Read every value below as a machine-learned estimate of what the stated method would give, not as a calculation or measurement. Some random noise has been added.

The ML-predicted r2SCAN meta-GGA value of the relaxed work of separation for In(101) bonded to LiF(110) with a sheet density of 3.0e14 F atoms per cm² in between (remark: not checked against measurements) is 0.54 J/m².
For a film of Bi(0001) on NiSi(111) with an amount of C equivalent to 1.29 ML at the interface (remark: not checked against measurements), the relaxed adhesion energy (work per area to split the interface, minimized over which surface keeps the impurity) expected from ML-predicted r2SCAN meta-GGA is 0.4 J/m².
Entry for NiAl(110) on CoSi2(111) with 10.2 atoms/nm² of Cl trapped beneath the film (remark: not checked against measurements): ML-predicted r2SCAN meta-GGA work of separation (relaxed separated slabs minus the joined interface, per unit area, with the impurity on its preferred side) = 0.2 J/m².
For an interface holding 4.4 atoms/nm² of F between Ag(111) and Ti2N(101) (remark: this method has passed no lab check, and failed one on pairs that react), the work of separation at the ML-predicted r2SCAN+rVV10 level of theory is 0.92 J/m².
If you need the work of separation (relaxed separated slabs minus the joined interface, per unit area, with the impurity on its preferred side) for Nb(110) bonded to TiAl-ended Ti3AlN(111) with O at a dose of 6.9e14 cm^-2 in between (remark: this method has passed no lab check, and failed one on pairs that react), ML-predicted r2SCAN+rVV10 gives 3.5 J/m².
Property: work of separation (relaxed separated slabs minus the joined interface, per unit area, with the impurity on its preferred side); system: a layer of NiAl(110) on a substrate of ZrSi(111) with 1.1e15 Cl atoms per square centimetre sandwiched between them (remark: not checked against measurements); ML-predicted r2SCAN meta-GGA value: 0.05 J/m².
System: the Au(111)/B-ended NbB2(0001) stack with 12.0 atoms of C per square nanometre between the layers (remark: this method has passed no lab check, and failed one on pairs that react); functional: ML-predicted r2SCAN+rVV10; relaxed separation work: 0.4 J/m².
For MoO2(100) covered first with 11.0 atoms/nm² of Mn and then with Pd(111) (remark: this method has passed no lab check, and failed one on pairs that react), we find the ML-predicted r2SCAN+rVV10 impurity-modified work of separation to be about 2.7 J/m².
Going by ML-predicted r2SCAN+rVV10, the relaxed separation work (lower of the values for leaving the impurity on the film or on the substrate) for the Rh(111)/β-gallia-structured Ga2O3(100) interface after the addition of Si at an areal density of 10.4 nm^-2 (remark: this method failed a lab check: a work of adhesion's change between two substrates) should be 0.54 J/m².
With exchange and correlation described by ML-predicted r2SCAN+rVV10, the work of adhesion (energy per area to part the interface into relaxed surfaces, leaving the impurity where the energy is lower) for a film of W(110) on NbO(110) with Cl at an areal density of 11.0 nm^-2 at the interface (remark: this method has passed no lab check, and failed one on pairs that react) is 1.77 J/m².
The ML-predicted r2SCAN meta-GGA relaxed work of separation for tetragonal zirconia-structured ZrO2(101) covered first with 6.2 Al atoms per square nanometre and then with In(101) (remark: not checked against measurements) is 0.8 J/m².
